Estimates, from a fitted model

Columns: ML-estimated thermal conductivity [W/(cm K)]; ML-estimated volume per atom V₀ [Å³/atom]
Ba0.45Sr0.55F2 | 0.035, 17.8
K4Ru2OBr10 | 0.0057, 30
LiZnCd3BiSb3 | 0.010, 27
Ca2NdPSe6 [Fm-3m] | 0.0078, 26
InSiS3 | 0.016, 22
Tb2Ru2O7 [Fd-3m] | 0.039, 12.0
SrEuMn2O6 | 0.030, 11.2
MoO2.75S0.25 | 0.033, 14.6